Estimates, from a fitted model

For each compound: ML-estimated coefficient of thermal expansion [10⁻⁶/K]; ML-estimated bulk modulus K [GPa]
LaC is 8.8 71
Ba1 Br3 Rb1 is 35.8 17
AlAsMnO is 11.1 77
Ga1 H1 O6 Si2 is 6.9 65
Al1 O6 Y3 is 9.4 160
Nd2Ge2O7 (neodymium pyrogermanate) [P41, #76] is 9.3 130
Ag1 Ga2 Na1 Te4 is 13.0 32
Cd1 Nd2 O4 is 9.8 120
Ag1 Sb2 Yb1 is 16.4 65
Mn1 Mo1 N2 is 7.3 220
Ga0.2In0.8N is 4.5 140
Pt0.51Ir0.49 [Fm-3m, #225] is 7.5 320
Ca2 La2 O5 is 12.6 110
GdSb3 [Pm-3m] is 15.3 55
Pb1.4Fe0.6N0.65C0.27 [P-31m, #162] is 15.7 68
Ag6 O20 W5 Zr1 is 12.0 70
HoEr2Se2I5 is 19.9 22
Rh0.15Pt0.85 [Fm-3m, #225] is 9.1 270
C1 In1 Mn2 is 13.1 120
CuGa0.04In0.96Se2 is 8.5 56
Co1 S2 V1 is 14.6 100
MgRuO3 is 8.5 180
Nb0.8V0.2P0.95 is 7.6 200
Zr0.8Nb0.2 is 8.2 100